Machine-learning estimates, not calculations

Task: estimate the ML-HSE06 result for a S–Cu defect pair (S_{As}–Cu_{i}) in zinc-blende GaAs (F-43m, #216).
Answer: pair binding energy (positive if bound) for (S_{As}-Cu_{i}) (q = 0) formed from S_{As} (q = +1) + Cu_{i} (q = -1) 0.66 eV

Task: estimate the ML-predicted HSE06 result for a Nb–Sc defect pair (Nb_{Si}–Sc_{Si}) in alpha-quartz SiO2 (P3_221, #154).
Answer: pair binding energy (positive if bound) for neutral pair from neutral constituents 4.4 eV

Q: What does ML-HSE06 give for a P–Sn defect pair (P_{Si}–Sn_{Si}) in β-Si3N4 (P6_3/m, #176)?
A: The pair binding energy (positive if bound) for (P_{Si}-Sn_{Si}) (q = -3) formed from P_{Si} (q = -1) + Sn_{Si} (q = -2) is -0.05 eV.

Task: estimate the surrogate HSE06 result for a Sb–Mn defect pair (Sb_{Si}–Mn_{i}) in diamond cubic Si (remark: shallow levels aren't counted).
Answer: (1+/2+) CTL above the VBM 0.66 eV

Q: What does ML-r2SCAN give for V_{Zn}-mediated Sr_{Zn} diffusion in wurtzite ZnO (-2 charge state)?
A: The migration barrier is 1.62 eV.

Q: What does estimated HSE06 give for Re on Ga's site next to interstitial Na in β-Ga2O3 (C2/m)?
A: The pair binding energy (positive if bound) for EF at midgap is -0.74 eV.

Q: What does ML-estimated HSE06 give for a pair made of an In-on-O antisite defect and vanadium in an interstitial position in cubic In2O3?
A: The pair binding energy (positive if bound) for (In_{O}-vanadium_{i}) (q = +6) formed from In_{O} (q = +3) + vanadium_{i} (q = +3) is -1.96 eV.

Q: What does ML-predicted HSE06 give for a Zr–vacancy defect pair (Zr_{In}–V_{P}) in cubic InP (F-43m, #216)?
A: The pair binding energy (positive if bound) for (Zr_{In}-V_{P}) (q = 0) formed from Zr_{In} (q = +1) + V_{P} (q = -1) is 0.47 eV.